Machine-learned estimates follow: all values approximate what the named method would give, and none is a calculation or measurement. Some random noise has been added.

With the ML-predicted HSE06 functional, the neutral-state binding energy for the nearest-neighbour pair of interstitial Ta and a single C interstitial in zinc-blende GaAs works out to 2.8 eV.
The best-site segregation energy (interface minus semiconductor interior) obtained with ML-predicted r2SCAN for one Sb atom in place of a host Si atom sitting between the ErBi film and the Si(111) surface (remark: an idealized interface) is about -1.5 eV.
Checked the ML-predicted r2SCAN+rVV10 film-substrate work of separation (including relaxation, with the impurity remaining on the surface where it is more stable) for Cu(111) in contact with baddeleyite-type HfO2(111) across an interface containing 8.2 atoms of Zr per square nanometre (remark: this method failed a lab check: a work of adhesion's change between two substrates) and got 2.5 J/m².
Method: ML-predicted r2SCAN; property: relaxed film-substrate work of separation; structure: Pd(111) on ZnO(10-10) (wurtzite structure) with 4.0e14 atoms/cm² of S where the two meet (remark: not checked against measurements); value: 0.45 J/m2.
For wurtzite BeO with a single Zn interstitial sitting right next to substitutional F on the O site (remark: all defects neutral), the defect-pair binding energy at the ML-predicted HSE06 level of theory is -0.30 eV.
With exchange and correlation described by ML-predicted r2SCAN, the interfacial work of separation for an overlayer of Li(110) on α-silicon nitride-type Si3N4(0001) with Mg at 8.7 atoms per nm² at the buried interface (remark: not checked against measurements) is 1.2 J/m2.
Checked the ML-predicted HSE06 complex binding energy (sum of the two neutral formation energies minus that of the neutral pair) for a pair of adjacent defects in CeO2 (Fm-3m) comprising a single C interstitial and the Zn_i defect and got 2.4 eV.
In the case of a single Pd atom replacing Ge as a nearest neighbour of an interstitial Ru atom in germanium, the pair binding strength (energy by which the neutral pair lies below its separate neutral constituents) from ML-predicted HSE06 is 1.7 eV.
What does ML-predicted HSE06 give for the pair binding strength (energy by which the neutral pair lies below its separate neutral constituents) of Ta at a site normally held by Al as a nearest neighbour of one Sc atom in an interstitial position in AlAs (F-43m)? 0.85 eV.
We consider one Pd atom in an interstitial position at the SiGe(001) face beneath a layer of Lu (remark: an idealized interface), for which the ML-predicted r2SCAN dopant segregation energy (best interface site relative to the semiconductor interior, negative if the interface is preferred) is -2.21 eV.
Entry for the P_Si substitutional defect located at the SiGe(110)/Pt7Cu boundary (remark: an idealized interface): ML-predicted r2SCAN dopant segregation energy (best interface site relative to the semiconductor interior, negative if the interface is preferred) = -0.5 eV.
For one Ru atom in an interstitial position at the SiGe(001) face beneath a layer of NiSi (remark: an idealized interface), the segregation energy (minimum dopant energy over interface sites minus its energy within the semiconductor) at the ML-predicted r2SCAN level of theory is -2.02 eV.
ML-predicted r2SCAN | an interface between Er2Pt and Si(001) containing B substituting for Si (remark: an idealized interface) | bulk-to-interface segregation energy | -1.0 eV
